Surrogate-model predictions for materials that may not exist.

At the ML-r2SCAN+rVV10 level, Al0.73Ca0.16B0.11O0.57N0.57 glass (remark: a learned potential made the glass) shows an energy of formation from the elements of -2.21 eV atom⁻¹.
According to ML-DFT-r2SCAN, the (10-10) surface plane of VB2 (P6/mmm) has a WF of 4.16 eV.
According to ML-DFT-r2SCAN, anti-La2O3-type Mg3N2 has a clamped-ion dielectric permittivity ε(∞) of 5.09.
At the ML-DFT-r2SCAN level, Ta2IrAl3 (Pm) shows a bulk resistivity at room temperature of 50 micro-ohm cm.
At the ML-DFT-r2SCAN level, Be solute in Al at 650 K shows a ΔG_seg (bulk → GB) of -0.37 eV.
At the ML-DFT-r2SCAN level, the (111) surface plane of PaFe2 (Fd-3m) shows a WF of 3.30 eV.
According to ML-r2SCAN with HSE06's shift, amorphous N90Hf10 oxide (remark: a learned potential made the glass; this method failed a lab check) has an estimated Tauc band gap of 4.40 eV.
According to ML-DFT-r2SCAN, CaMnH9 (P6_3/mmc) has a hole eff. mass of 1.25 mₑ.